Properties predicted by machine learning for real and hypothetical materials (not first-principles results)

Within ML-r2SCAN+rVV10, amorphous germanium-arsenic-selenium (28 at.% Ge, 27 at.% As and 45 at.% Se) (remark: a learned potential made the glass) is found to have a Young's modulus of elasticity of 23.4 GPa.

amorphous La78W22 oxide was studied in ML-r2SCAN+rVV10 (remark: a learned potential made the glass), where its Young's modulus of elasticity equals 71 GPa.

amorphous Sn48Ga33Zn19 oxide was studied in ML-r2SCAN+rVV10 (remark: a learned potential made the glass), where its Young's modulus of elasticity equals 123 GPa.

Within ML-r2SCAN+rVV10, amorphous Sr78N22 at 2.252 g/cm³ (remark: a learned potential made the glass) is found to have a Young's modulus of elasticity of 28.1 GPa.

Within ML-r2SCAN+rVV10, amorphous Si52Fe38Zn10 oxide (remark: a learned potential made the glass) is found to have a Young's modulus of elasticity of 67 GPa.

Within ML-r2SCAN+rVV10, amorphous Si<sub>24.9</sub>B<sub>6.1</sub>Ca<sub>5</sub>O<sub>64</sub> (remark: a learned potential made the glass) is found to have a Young's modulus of elasticity of 57 GPa.

amorphous Te<sub>24.9</sub>Zn<sub>9.9</sub>Ti<sub>1.8</sub>O<sub>63.4</sub> was studied in ML-r2SCAN+rVV10 (remark: a learned potential made the glass), where its Young's modulus of elasticity equals 49.1 GPa.

amorphous Al<sub>21.8</sub>Hf<sub>12.2</sub>Si<sub>3</sub>O<sub>63</sub> was studied in ML-r2SCAN+rVV10 (remark: a learned potential made the glass), where its Young's modulus of elasticity equals 146 GPa.

Within ML-r2SCAN+rVV10, amorphous As23In6Te71 (remark: a learned potential made the glass) is found to have a Young's modulus of elasticity of 19.8 GPa.

amorphous Sn<sub>21</sub>W<sub>7.6</sub>Mg<sub>3.2</sub>O<sub>68.2</sub> was studied in ML-r2SCAN+rVV10 (remark: a learned potential made the glass), where its Young's modulus of elasticity equals 99 GPa.

amorphous B56N21Si15C8 at 2.551 g/cm³ was studied in ML-r2SCAN+rVV10 (remark: a learned potential made the glass), where its Young's modulus of elasticity equals 262 GPa.

Within ML-r2SCAN+rVV10, amorphous Si<sub>28.9</sub>Al<sub>2</sub>Zr<sub>2</sub>Mg<sub>1</sub>O<sub>66</sub> (remark: a learned potential made the glass) is found to have a Young's modulus of elasticity of 69 GPa.

amorphous germanium-antimony-tellurium (18 at.% Ge, 17 at.% Sb and 65 at.% Te) was studied in ML-r2SCAN+rVV10 (remark: a learned potential made the glass), where its Young's modulus of elasticity equals 21.8 GPa.

Within ML-r2SCAN, amorphous W75B25 (remark: a learned potential made the glass; the modulus is about 15% above a fully relaxed glass's) is found to have a Young's modulus of elasticity of 269 GPa.

amorphous La52Ti31Al17 oxide was studied in ML-r2SCAN+rVV10 (remark: a learned potential made the glass), where its Young's modulus of elasticity equals 93 GPa.

amorphous Ge<sub>27.6</sub>Al<sub>6.9</sub>O<sub>65.5</sub> was studied in ML-r2SCAN+rVV10 (remark: a learned potential made the glass), where its Young's modulus of elasticity equals 53 GPa.